Within ML-r2SCAN+rVV10, a-W19.9Zn10.2O69.9 (remark: a learned potential made the glass) is found to have a Young's modulus of 43 GPa.

a-Si14.1La12.6Y10.4O62.8 was studied in ML-DFT (r2SCAN) (remark: a learned potential made the glass), where its formation energy equals -3.5 eV/atom.

the LaAlxY1−xO3 (x = 0.25)/LaAlxLu1−xO3 (x = 0.5) interface, coherently strained to (001)-oriented SrTiO3 was studied in an ML model of a dielectric-dependent hybrid+SOC (remark: this method failed a lab check), where its electron barrier from the first layer into the second equals -0.1 eV.

C22F26Br2N2O2 (P-1) was studied in ML-r2SCAN+rVV10, where its bulk modulus equals 13 GPa.

S6Ti4Y (P-6m2) was studied in ML-DFT (r2SCAN), where its phonon-limited resistivity at 300 K equals 104 μΩ cm.

Within ML-r2SCAN with HSE06 band edges, a missing H atom (V_H) in CdF13HNb2 (P21/c) (remark: further charges may be stable) is found to have a transition level above valence band (0/-1) of 2.8 eV.

Within ML-DFT (r2SCAN), PtRh8V3 (Im-3m) is found to have a plasma frequency of 4.9 eV.

La4S7Se5Sr6 (P21) was studied in ML-r2SCAN+rVV10 (remark: without LO-TO splitting), where its highest zone-center phonon equals 264 cm⁻¹.

Within ML-hybrid DFT (HSE06), K3Lu20RbTe32 (I-4m2) is found to have a predicted band gap of 1.3 eV.

Within ML-r2SCAN+rVV10, Fm-3m Ca(111) on Pmc21 ScAlN2(010) [wurtzite (10-10)], fit 2 (remark: this method failed a lab check) is found to have a work of separation of 1.5 J/m².

Within ML-r2SCAN and r2SCAN+rVV10, In2SnTe5 (P1) is found to have an electronic permittivity of 10.

CaMg3 (Pnma) was studied in ML-DFT (r2SCAN), where its phonon-limited resistivity at 300 K equals 17 μΩ cm.

Within ML-hybrid DFT (HSE06), BaBiO6RbTe (F-43m) is found to have a predicted band gap of 2.6 eV.

Within ML-HSE06+SOC, the MgS1−xTex (x = 0.5)/InxAl1−xAs (x = 0.75) interface, coherently strained to (001)-oriented GaSb (remark: this method failed a lab check) is found to have a hole barrier from the first layer into the second of -0.9 eV.

Within ML-r2SCAN+rVV10, MgBr2·9H2O (C2/c) is found to have an electron effective mass of 0.4 electron masses.

Within ML-DFT (r2SCAN), the TiSb2/ZnO(0001) interface is found to have an interface energy of -1.9 J/m².

Within ML-DFT (r2SCAN), the Ag3NaO4(100) surface (Cmmm) is found to have a surface energy of 0.6 J/m².

crystalline RuC on amorphous ZrO2 was studied in ML-DFT (r2SCAN) (remark: a learned potential made the glass; this method failed a lab check), where its effective work function equals 4.3 eV.

Within ML-DFT (r2SCAN), the TaNi3/Si(001) interface is found to have an interface energy of 0.2 J/m².

Within ML-r2SCAN+rVV10, a-Ta21.5Pb5.5Bi5.5O67.5 (remark: a learned potential made the glass) is found to have a Young's modulus of 66 GPa.

the Fe3O6Sc(11-20) surface (R-3) (from the bulk band edges) was studied in ML-DFT (r2SCAN), where its ionization energy equals 6.1 eV.

a-AlGeTe (atomic ratio Al:Ge:Te = 10:23:67) was studied in ML-r2SCAN+D3 (remark: a learned potential made the glass), where its formation energy equals 0.0 eV/atom.

Within ML-r2SCAN+U, Ca4FeO12SrW2 (C2/m) is found to have a formation energy of -2.8 eV per atom.

the FeGaGeIr(110) surface (F-43m) was studied in ML-DFT (r2SCAN), where its work function equals 4.8 eV.